Machine-learning estimates, not calculations

Task: estimate the ML-predicted HSE06 result for the nitrogen-tantalum pair (N$_\text{i}$–Ta$_\text{Zr}$) in monoclinic O$_2$Zr.
Answer: binding energy ((Ta$_\text{Zr}$-N$_\text{i}$) (q = +5) formed from Ta$_\text{Zr}$ (q = +1) + N$_\text{i}$ (q = +3) + h⁺, energy released on pairing) -0.2 eV

Task: estimate the estimated r2SCAN result for Zr migration by the interstitial mechanism in SnO (P4/nmm) (tetragonal, charge +3).
Answer: migration barrier 1.09 eV

Task: estimate the estimated HSE06 result for the phosphorus-nitrogen pair (P$_\text{O}$–N$_\text{O}$) in alpha-quartz GeO$_2$.
Answer: binding energy ((N$_\text{O}$-P$_\text{O}$) (q = +3) formed from N$_\text{O}$ (q = +2) + P$_\text{O}$ (q = +1), energy released on pairing) 2.45 eV

Task: estimate the ML-predicted HSE06 result for the vacancy-sodium pair (V$_\text{Be}$–Na$_\text{Be}$) in wurtzite BeO.
Answer: binding energy ((Na$_\text{Be}$-V$_\text{Be}$) (q = +2) formed from Na$_\text{Be}$ (q = +1) + V$_\text{Be}$ (q = +1), energy released on pairing) 1.67 eV